According to ML-HSE06, the (001) surface of Ba3CaSiN4 [Pnna] (from the bulk band edges) has an ionization energy of 1.8 eV.
According to ML-r²SCAN+rVV10, the (21-1) facet of Mg$_4$BAsSe$_4$ [P2/c, no. 13] (from the bulk band edges) has an ionization energy of 4.8 eV.
According to ML-r²SCAN, melt-quenched amorphous (ZnO)$_{0.512}$(In$_2$O$_3$)$_{0.22}$(SiO$_2$)$_{0.268}$ (remark: a learned potential made the glass) has a static dielectric constant of 12.
According to ML-r²SCAN+rVV10 with HSE06 band edges, Si on the P site in CuIn$_3$P$_2$Te$_2$ [P-4m2, no. 115] (in the growth that favours it most) (remark: further charges may be stable) has a formation energy with Fermi level in mid gap of 0.9 eV.